Values estimated by a neural network for real and hypothetical materials (not calculations).

We ran ML-HSE06+SOC on the junction between In0.5625Ga0.4375Sb and In0.5625Al0.375Ga0.0625Sb on In0.5625Ga0.4375Sb(001) (remark: this method failed a lab check) and found that its conduction band discontinuity ΔEc (positive if higher in In0.5625Al0.375Ga0.0625Sb) is 0.42 eV.
When In0.3125Ga0.6875As/In0.25Al0.75Sb on InAs0.5625P0.4375(001) is calculated with ML-HSE06+SOC (remark: this method failed a lab check), the conduction band discontinuity ΔEc (positive if higher in In0.25Al0.75Sb) is 1.06 eV.
We ran ML-HSE06+SOC on the junction between In0.25Al0.75As0.625Sb0.375 and In0.125Ga0.875P on GaAs(001) (remark: this method failed a lab check) and found that its conduction band discontinuity ΔEc (positive if higher in In0.125Ga0.875P) is 0.05 eV.
We ran ML-HSE06+SOC on the junction between In0.0625Al0.4375Ga0.5N and In0.0625Al0.625Ga0.3125N on GaN(0001) (remark: this method failed a lab check) and found that its conduction band discontinuity ΔEc (positive if higher in In0.0625Al0.625Ga0.3125N) is 0.23 eV.
We ran ML-HSE06+SOC on the junction between Al0.1875Ga0.8125Sb and In0.4375Ga0.5625Sb on Al0.5Ga0.5Sb(001) (remark: this method failed a lab check) and found that its conduction band discontinuity ΔEc (positive if higher in In0.4375Ga0.5625Sb) is -0.24 eV.
We ran ML-HSE06+SOC on ZnS0.875Se0.125/ZnS0.9375Te0.0625 on Si(110) (remark: this method failed a lab check) and found that its conduction band discontinuity ΔEc (positive if higher in ZnS0.9375Te0.0625) is -0.01 eV.
We ran ML-HSE06+SOC on the junction between GaAs0.0625Sb0.9375 and In0.8125Al0.1875As on In0.498Ga0.502As(001) (remark: this method failed a lab check) and found that its conduction band discontinuity ΔEc (positive if higher in In0.8125Al0.1875As) is -0.73 eV.
When the junction between GaAs and AlAs0.75Sb0.25 on Ge(110) is calculated with ML-HSE06+SOC (remark: this method failed a lab check), the conduction band discontinuity ΔEc (positive if higher in AlAs0.75Sb0.25) is -0.09 eV.